Predictions of a model fitted to DFT for real and hypothetical materials (not calculations).

| crystal | space group | case | method | remark | result |
|---|---|---|---|---|---|
| platinum(IV) sulfide (PtS2) | No. 166 | F substituting for S (FS) | ML-r2SCAN+rVV10 with HSE06 band edges | further charges may be stable | acceptor level (0/-1) above Ev 1.66 eV |
| Ru2TiAl | No. 123 | - | ML-DFT (r2SCAN) | - | Drude plasma frequency 5.23 eV |
| Ca5In2 | No. 15 | (001) face | ML-DFT (r2SCAN) | - | E_surf 0.66 J/m² |
| RhSc | No. 62 | - | ML-DFT (r2SCAN) | - | ρ(300 K) 22.6 uOhm cm |
| Sc2Zn7Ge2O14 | P-4m2 | - | ML-r2SCAN+U | - | estimated band gap 2.22 eV |
| amorphous Nb48Ni21Al19Mg12 oxide | - | - | ML-r2SCAN+rVV10 | a learned potential made the glass | energy of formation ΔEf -2.77 eV/atom |
| LaCoCuAl5 | P-6m2 | (0001) surface | ML-DFT (r2SCAN) | - | work function 3.21 eV |
| Gd9Al12FeIr4Pd12 | No. 129 | (201) face | ML-r2SCAN+rVV10 | - | E_surf 1.70 J/m² |
| Co3Rh4Pt | No. 123 | Rh–Co antisite pair, charge: 0 | ML-DFT (r2SCAN) | - | swap energy ΔE_swap for two nearby atoms 0.01 eV |
| Sc2AuZn | No. 59 | - | ML-DFT (r2SCAN) | - | bulk modulus B0 96 GPa |
| TiIr3 on a-HfSiO4 | - | - | ML-DFT (r2SCAN) | a learned potential made the glass | work of separation W_sep without relaxation 1.51 J/m² |
| Ge3Te2S12 | No. 148 | - | ML-DFT (r2SCAN) | - | estimated band gap 1.53 eV |
| rhodium metal (Rh) | No. 217 | zinc dissolved at low concentration | ML-DFT (r2SCAN) | - | dissolution energy from the elemental solute -0.67 eV |
| Y–Hf–O glass (18.2 at.% Y, 18.2 at.% Hf and 63.6 at.% O) | - | - | ML-r2SCAN+rVV10 | a learned potential made the glass | energy of formation ΔEf -3.77 eV/atom |
| AlGaN2(100) [wurtzite (11-20)] contacted by ZrB12(111), fit 3 | - | - | ML-r2SCAN+rVV10 with HSE06 band edges | this method failed a lab check | n-type SBH 1.46 eV |
| LiAgMn2F6 | No. 146 | - | ML-r2SCAN+rVV10 | - | effective mass of holes 13.0 m0 |
| oxygen in rhodium at 700 K | - | - | ML-DFT (r2SCAN) | - | ΔG_seg at grain boundaries -1.15 eV |
| Y4LiZn2Ga | No. 166 | - | ML-DFT (r2SCAN) | - | rigidity modulus 36.2 GPa |
| Rb3NaY4Hg4Te12 | Pmn21 | - | ML-DFT (r2SCAN) | - | formation energy from the elements -1.15 eV/atom |
| Ge2SeTe | P21/m | Te and Se on each other's sites, charge: 0 | ML-r2SCAN+rVV10 | - | swap energy ΔE_swap for two nearby atoms 0.04 eV |
| AgCl(100)/tetragonal ZrO2(100) heterointerface, fit 2 | - | - | ML-r2SCAN+rVV10 with HSE06 band edges | - | valence band offset ΔEv (positive if lower in the substrate) 1.58 eV |
| Ti8Ni16Sn7Pb | No. 225 | - | ML-DFT-PBEsol | - | rigidity modulus 48.7 GPa |
| NaAlGeSi2As2 | No. 160 | temperature: 300 | ML-r2SCAN+rVV10 | - | κL (avg., isotopically pure, 300 K, r2SCAN-BTE) 9.4 W m⁻¹ K⁻¹ |
| Ba3P2O8(0001)/Ta2O5(100) heterointerface | - | - | ML-r2SCAN+rVV10 with HSE06 band edges | - | valence band offset ΔEv (positive if lower in the substrate) 2.37 eV |